Estimates for ideal, clean interfaces

| Crystal | Functional | Remark | Ideal work of separation [J/m^2] |
|---|---|---|---|
| P6/mmm SrAg5(10-10) on Pbcm PbO(100) | ML-estimated r²SCAN+rVV10 | this method failed a lab check: work of separation | 0.7 |
| Fm-3m NbC(100) on R-3m Sb(01-15) | ML-estimated r²SCAN+rVV10 | - | 0.67 |
| CsCl-type TbZn(100)/cubic potassium zinc fluoride (100) | ML-estimated r²SCAN+rVV10 | this method failed a lab check: work of separation | 2.9 |
| rock-salt neodymium monotelluride (100)/cubic yttrium monoselenide (100) | ML-estimated r²SCAN+rVV10 | - | 0.62 |
| Pm-3m LaPd3(100) on I41md TaP(001) | ML-estimated r²SCAN+rVV10 | - | 4.38 |
| C15 MgCu2(111)/CsCl-type TbZn(100) | ML-estimated r²SCAN+rVV10 | - | 2.95 |
| Fddd TiSi2(001) on Fm-3m K2Te(111) | ML-estimated r²SCAN+rVV10 | this method failed a lab check: work of separation | 0.38 |
| P4/mmm PdHg(101) on Cmcm BaPd(010) | ML-estimated r²SCAN+rVV10 | - | 1.49 |
| ferroelectric orthorhombic zirconia(110)/sillenite Bi12GeO20(110) | ML-estimated r²SCAN+rVV10 | - | 1.6 |
| fluorite-type mercuric fluoride (111)/zinc-blende beryllium telluride (111)B | ML-estimated r²SCAN+rVV10 | - | 1.84 |
| hexagonal nickel arsenide (10-10)/orthorhombic diniobium carbide (100) | ML-estimated r²SCAN+rVV10 | - | 3.6 |
| orthorhombic lanthanum yttrium oxide (100)/cubic rubidium hydride (110) | ML-estimated r²SCAN+rVV10 | - | 0.77 |
| titanium disilicide (001) (Cmcm)/tetragonal Si3Ge(210) [diamond structure (310)] | ML-estimated r²SCAN+rVV10 | this method failed a lab check: work of separation | 1.96 |
| copper(001)/B-type pentoxide-type niobium pentoxide (100) | ML-estimated r²SCAN+rVV10 | this method failed a lab check: a work of adhesion's change between two substrates | 1.13 |
| rhombohedral antimony(0001)/cubic ZrRh3(111) | ML-estimated r²SCAN+rVV10 | - | 2.13 |
| I4/mmm Ba4As2O(001) on F-43m AlAs(110) | ML-estimated r²SCAN+rVV10 | - | 0.63 |
| Pu2C3-type yttrium sesquicarbide (100)/CsCl-type TbZn(100) | ML-estimated r²SCAN+rVV10 | - | 2.83 |
| cubic indium phosphide (111)A/antifluorite beryllium carbide (111) | ML-estimated r²SCAN+rVV10 | - | 0.59 |
| C15 LuIr2(100)/tetragonal zirconium silicon selenide (001) | ML-estimated r²SCAN+rVV10 | - | 1.64 |
| rhombohedral magnesium cyanamide (01-12)/tetragonal magnesium hydride (100) | ML-estimated r²SCAN+rVV10 | - | 0.37 |
| hexagonal palladium monotelluride (10-11)/rhombohedral RbLuSe2(11-20) | ML-estimated r²SCAN+rVV10 | this method failed a lab check: work of separation | 0.78 |
| rhodium(001)/scheelite-type lead tungstate (001) | ML-estimated r²SCAN+rVV10 | this method failed a lab check: a work of adhesion's change between two substrates | 1.18 |
| P21/m Pt6Si5(001) on P63/mmc Mo2GaC(10-12) | ML-estimated r²SCAN+rVV10 | - | 2.86 |
| tetragonal hafnium dihydride (112)/orthorhombic strontium hafnate (001) | ML-estimated r²SCAN+rVV10 | this method failed a lab check: work of separation | 2.12 |
| cubic ZrRu(110)/perovskite gadolinium orthogallate (100) | ML-estimated r²SCAN+rVV10 | this method failed a lab check: work of separation | 2.36 |
| Y(0001) on NbN(001) (rock salt structure) | ML-estimated r²SCAN+rVV10 | this method has passed no lab check, and failed one on pairs that react | 2.68 |
| I4/mmm In(101) on Fddd TiGe2(001) | ML-estimated r²SCAN+rVV10 | - | 1.41 |
| Fm-3m ThSe(100) on R-3m PdCoO2(0001) | ML-estimated r²SCAN+rVV10 | - | 4.87 |
| P63/mmc PtSn(10-10) on I4/mcm Cr5B3(001) | ML-estimated r²SCAN+rVV10 | - | 3.2 |
| silica(100) (P43212)/cubic lead selenide (111) | ML-estimated r²SCAN+rVV10 | - | 1.47 |
| Pm-3m TbZn(100) on Pnma CoB(210) | ML-estimated r²SCAN+rVV10 | - | 3.6 |
| P6/mmm LaGa2(10-12) on Pm-3m SrHg(100) | ML-estimated r²SCAN+rVV10 | - | 1.56 |